formula  space group  method  effective mass of electrons [mₑ]
Ni2AgPO4  I-42m  ML-r2SCAN  0.69
tricalcium diarsenide (Ca3As2)  Ia-3  ML-r2SCAN  0.50
MnGa3P4O16  Pm  ML-r2SCAN+U  5.0
C10H10N2O8  P-1  ML-r2SCAN+rVV10  4.3
CaBr2·4H2O  P-1  ML-r2SCAN+rVV10  0.41
PdSr2H4  Pnma  ML-r2SCAN  0.83
Rb2Y3BO4N2  P3m1  ML-r2SCAN  0.67
Y2MgTaIn14RuO29  C2  ML-r2SCAN  0.44
Bi3V5Ca6O23  P21/c  ML-r2SCAN  5.6
ZrTlLiBr6  P-31c  ML-r2SCAN+rVV10  2.49
Ag4S3O11  P1  ML-HSE06 with spin-orbit coupling where it matters, over all directions  0.55
beta-selenium monobromide  -  ML-r2SCAN+rVV10  1.30